Estimates for ideal, clean interfaces

{"formula": "tetragonal Fe₂B(001) covered by tetragonal Nb₅Si₃(100)", "xc": "surrogate r²SCAN+rVV10", "interfacial work of separation [J/m2]": 4.44}